Properties predicted by machine learning for known or invented materials (not first-principles results).

Mg9Mn2Ga6Sn9C (Pmm2) by ML-r²SCAN → bare plasma frequency ωpl 3.66 eV
OTi2Pd9 (R-3m), (0001) surface by an ML model of the study of adsorption in HSE06 (starting from r²SCAN's structures) → energy of oxygen adsorption with the Heyd–Scuseria–Ernzerhof (HSE06) functional 1.55 eV
crystalline Ti3HfN4 on amorphous HfO2 with 2 O/nm² between them by ML-r²SCAN (remark: a learned potential made the glass; this method failed a lab check) → effective metal work function 4.15 eV
Tl dissolved in Cu at 450 K by ML-r²SCAN → ΔG_seg at grain boundaries -0.76 eV